Estimates, from a fitted model

For each compound: ML-estimated fundamental gap [eV]; ML-estimated static dielectric constant; ML-estimated thermal conductivity κ [W/(m K)]; ML-estimated melting temperature [K]
HK₃S₁₁Ta₂: 2.37, 8.2, 1.00, 830
Gd(AgS)₃: 1.76, 15.6, 0.476, 1300
Be₀.₀₅Zn₀.₉₅Ga₂Se₄: 2.50, 9.8, 3.33, 1400
Zn₀.₉₆Cd₀.₀₄O: 3.09, 8.5, 18.7, 2000
Al0.64In0.13Ga0.23N0.3P0.7: 2.11, 11.4, 6.7, 1700
Mg₂SiSe₄: 3.02, 9.9, 1.66, 1300
CsAl₃Se₅: 3.51, 8.2, 1.06, 1200
CsPbCO₃H: 3.29, 15.9, 0.99, 810
CsBr₀.₈Cl₀.₂: 7.09, 6.6, 0.72, 890
In₀.₈Ga₀.₂As₀.₈Sb₀.₂: 0.38, 15.5, 4.87, 1100
CdI₁.₂Br₀.₈: 3.75, 9.6, 0.80, 770
AgHS: 2.61, 11.3, 0.73, 630
Cs₄EuSn₃Te₉: 1.05, 10.2, 0.415, 910
Bi₀.₇Dy₀.₃VO₄ (I4₁/amd, no. 141): 2.62, 27.4, 2.07, 1500
Cd₀.₅Mn₀.₅Cr₂O₄: 2.57, 10.4, 5.6, 2100
B₃KP₁.₅S₁₀Sb₀.₅ (I4₁/a, no. 88): 3.01, 8.4, 1.41, 770
AgHg₂AlSe₄: 0.97, 16.4, 0.499, 1100
SrGa₂Se₀.₀₄Te₃.₉₆: 1.10, 12.3, 1.01, 1200
Rb₀.₀₂Cs₀.₉₈MgI₃: 4.75, 7.3, 0.439, 770
K3InP2: 1.35, 10.9, 1.52, 1000
Na0.9K0.1MnF4: 3.41, 6.1, 2.22, 920
Pd₂Mo₃O₈ (P6₃mc, no. 186): 1.01, 11.5, 7.3, 1500
Al₀.₇₁In₀.₂₉P₀.₈Sb₀.₂: 1.84, 11.4, 8.2, 1500
RbSbSe6 (P21/c): 1.59, 13.6, 0.58, 690